Q: What does ML-r2SCAN+rVV10 give for Cs3LiPa2Se6 (space group P4/mmm)?
A: The estimated energy band gap is 0.5 eV.

Task: estimate the ML-r2SCAN meta-GGA result for TaNb14V (space group P4/mmm).
Answer: G 31 GPa